{"compound": "triclinic SbCSeN", "space_group": "P1", "method": "ML-r2SCAN", "average linear thermal expansivity at T = 300 K [ppm/°C]": 18}
{"compound": "tetragonal GdTi3Os2", "space_group": "P4/mmm", "method": "ML-r2SCAN", "average linear thermal expansivity at T = 300 K [ppm/°C]": 7}
{"compound": "trigonal Ta49Si15", "space_group": "P3m1", "method": "ML-r2SCAN, quasi-harmonic to first order", "mean linear thermal expansion coefficient at 300 K from r2SCAN [ppm/°C]": 6}
{"compound": "monoclinic CaGaB2AuO7", "space_group": "C2/c", "method": "ML-r2SCAN, quasi-harmonic to first order", "mean linear thermal expansion coefficient at 300 K from r2SCAN [ppm/°C]": 7}
{"compound": "cubic Ta2MnRh9", "space_group": "Fm-3m", "method": "ML-r2SCAN, quasi-harmonic to first order", "mean linear thermal expansion coefficient at 300 K from r2SCAN [ppm/°C]": 8}
{"compound": "rhombohedral V5Sb4", "space_group": "R3m", "method": "ML-r2SCAN, quasi-harmonic to first order", "mean linear thermal expansion coefficient at 300 K from r2SCAN [ppm/°C]": 12}
{"compound": "trigonal Mo3I", "space_group": "P3m1", "method": "ML-r2SCAN, quasi-harmonic to first order", "mean linear thermal expansion coefficient at 300 K from r2SCAN [ppm/°C]": 13}
{"compound": "orthorhombic TaPt2", "space_group": "Immm", "method": "ML-r2SCAN, quasi-harmonic to first order", "mean linear thermal expansion coefficient at 300 K from r2SCAN [ppm/°C]": 8}
{"compound": "Ca2SnGe3Pt2S12", "space_group": "Cmmm", "method": "ML-r2SCAN, quasi-harmonic to first order", "mean linear thermal expansion coefficient at 300 K from r2SCAN [ppm/°C]": 10}
{"compound": "orthorhombic GeO3", "space_group": "Aea2", "method": "ML-r2SCAN, quasi-harmonic to first order", "mean linear thermal expansion coefficient at 300 K from r2SCAN [ppm/°C]": 8}
{"compound": "monoclinic Al3MoO6", "space_group": "P2_1/m", "method": "ML-r2SCAN", "average linear thermal expansivity at T = 300 K [ppm/°C]": 4}
{"compound": "monoclinic CaY2Lu2Cu10Bi", "space_group": "P2/m", "method": "ML-r2SCAN, quasi-harmonic to first order", "mean linear thermal expansion coefficient at 300 K from r2SCAN [ppm/°C]": 15}
{"compound": "ScCu6Zn5", "space_group": "P-3m1", "method": "ML-r2SCAN, quasi-harmonic to first order", "mean linear thermal expansion coefficient at 300 K from r2SCAN [ppm/°C]": 19}
{"compound": "cubic Sc3HfIr8Al4", "space_group": "Pm-3m", "method": "ML-r2SCAN, quasi-harmonic to first order", "mean linear thermal expansion coefficient at 300 K from r2SCAN [ppm/°C]": 7}
{"compound": "orthorhombic Ni2CrTh4N7", "space_group": "Immm", "method": "ML-r2SCAN", "average linear thermal expansivity at T = 300 K [ppm/°C]": 8}
{"compound": "Ti34CN34", "space_group": "Amm2", "method": "ML-r2SCAN, quasi-harmonic to first order", "mean linear thermal expansion coefficient at 300 K from r2SCAN [ppm/°C]": 7}